Output of a DFT surrogate for possibly hypothetical materials (not simulated directly).

When Sr2ScO3F (space group I4mm) is calculated with ML-r2SCAN, the hole effective mass mh* in the (001) plane is 1.29 m0.

We ran ML-r2SCAN on Y2Fe2O3Se2 (space group I4/mmm) and found that its hole effective mass mh* in the (001) plane is 3.3 m0.

When RbRa3Sb3H4 (space group I4/mcm) is calculated with ML-r²SCAN+rVV10, the hole effective mass mh* in the (001) plane is 0.57 m0.

When Cs3La2(NH2)9 (space group R-3c) is calculated with ML-r2SCAN, the hole effective mass mh* in the (001) plane is 6.3 m0.

When SrAlIO6 (space group P-31c) is calculated with ML-r2SCAN, the hole effective mass mh* in the (001) plane is 9.2 m0.

We ran ML-r2SCAN on La3AuGeS7 (space group P63) and found that its hole effective mass mh* in the (001) plane is 1.40 m0.

When K3FrCr2O8 (space group P-3m1) is calculated with ML-r2SCAN, the hole effective mass mh* in the (001) plane is 7.4 m0.

We ran ML-r2SCAN on NiSi64 (space group R-3m) and found that its hole effective mass mh* in the (001) plane is 0.34 m0.

We ran ML-r2SCAN on Ac2O2Te (space group P-3m1) and found that its hole effective mass mh* in the (001) plane is 0.64 m0.

We ran ML-r²SCAN+rVV10 on Li2CaS2 (space group P-3m1) and found that its hole effective mass mh* in the (001) plane is 1.21 m0.

We ran ML-r2SCAN on La3Al5HfO14 (space group P321) and found that its hole effective mass mh* in the (001) plane is 7.8 m0.

We ran ML-r2SCAN on K3Y2(NH2)9 (space group R-3c) and found that its hole effective mass mh* in the (001) plane is 6.6 m0.

We ran ML-r²SCAN+rVV10 on Ag2InPuI6 (space group R3) and found that its hole effective mass mh* in the (001) plane is 2.66 m0.

When AcHI2 (space group R3m) is calculated with ML-r²SCAN+rVV10, the hole effective mass mh* in the (001) plane is 1.90 m0.

We ran ML-r²SCAN+rVV10 on ordered Ba0.5Ca0.5CdTe2 (space group I-4) and found that its hole effective mass mh* in the (001) plane is 1.44 m0.

We ran ML-r²SCAN+rVV10 on Cs2LiAuCl6 (space group I4/mmm) and found that its hole effective mass mh* in the (001) plane is 2.55 m0.

We ran ML-r²SCAN+rVV10 on ordered Cs0.5K0.5CaP (space group P4mm) and found that its hole effective mass mh* in the (001) plane is 2.58 m0.

When YCl2F (space group P63/mmc) is calculated with ML-r²SCAN+rVV10, the hole effective mass mh* in the (001) plane is 3.6 m0.

We ran ML-r2SCAN on LuBi2O4Cl (space group P4/mmm) and found that its hole effective mass mh* in the (001) plane is 1.06 m0.

When KGaAl2F8 (space group R-3) is calculated with ML-r²SCAN+rVV10, the hole effective mass mh* in the (001) plane is 5.7 m0.

When Sr8P5F (space group I-4) is calculated with ML-r²SCAN+rVV10, the hole effective mass mh* in the (001) plane is 0.77 m0.

We ran ML-r2SCAN on NiAu2F8 (space group I-4) and found that its hole effective mass mh* in the (001) plane is 11.5 m0.

When Rb4K2BiSb (space group P-6m2) is calculated with ML-r²SCAN+rVV10, the hole effective mass mh* in the (001) plane is 2.80 m0.

We ran ML-r2SCAN on K3Na3Sr3CdSiO15 (space group I4mm) and found that its hole effective mass mh* in the (001) plane is 4.0 m0.